CaAu2Sn2 (C2/m) by ML-r2SCAN → shear modulus of elasticity 19.8 GPa
Th4PdSe3 (P2/c) by ML-r²SCAN+rVV10 → shear modulus of elasticity 33.4 GPa
TbPdRhAs2 (P4/nmm) by ML-r2SCAN → shear modulus of elasticity 39.9 GPa
Si2ZrCo (Pnma) by ML-PBEsol → shear modulus of elasticity 97 GPa